Estimated by a model fitted to DFT

ML-predicted hybrid DFT (HSE06) run on monoclinic HfO2 [P21/c], Cu on Hf's site next to interstitial Cu finished: E_bind (Cu_Hf′ + Cu_i•• -> (Cu_Hf–Cu_i)•, > 0 is attractive) = 1.53 eV
estimated hybrid DFT (HSE06) run on 4H-SiC [P63mc], N on C's site next to interstitial Cl finished: E_bind (N_C• + Cl_i′ -> (N_C–Cl_i)×, > 0 is attractive) = 1.16 eV
ML-hybrid DFT (HSE06) run on GaN, Zn on the Ga site complexed with interstitial Ni finished: E_bind (EF = Ev + Eg/2, > 0 is attractive) = 0.95 eV
ML-hybrid DFT (HSE06) run on ZrHfO4 [Pc, no. 7], Ta on the Hf site complexed with interstitial K, modeled as an ordered alloy finished: E_bind (Ta_Hf′′′ + K_i× -> (Ta_Hf–K_i)′′′, > 0 is attractive) = 1.08 eV
ML-estimated hybrid DFT (HSE06) run on low quartz (SiO2), Ga on the Si site complexed with Na on the Si site finished: E_bind (Ga_Si′ + Na_Si′ -> (Ga_Si–Na_Si)′′, > 0 is attractive) = 0.26 eV
ML-predicted hybrid DFT (HSE06) run on Si, substitutional Al atom complexed with a substitutional Zn atom finished: E_bind (Al_Si′ + Zn_Si× -> (Al_Si–Zn_Si)′, > 0 is attractive) = 0.89 eV
ML-estimated hybrid DFT (HSE06) run on monoclinic ZrO2, Be on the Zr site complexed with interstitial Fe finished: E_bind (Be_Zr′′ + Fe_i••• -> (Be_Zr–Fe_i)•, > 0 is attractive) = 2.98 eV
estimated hybrid DFT (HSE06) run on alpha-Al2O3 [R-3c], La on Al's site next to interstitial Na finished: E_bind (La_Al× + Na_i• -> (La_Al–Na_i)•, > 0 is attractive) = 0.23 eV